Surrogate-model predictions

Cu(100) [Fm-3m] with a Ti2GaC(0001) [P63/mmc] overlayer by surrogate r2SCAN+rVV10 → work of separation W_sep 4.4 J/m^2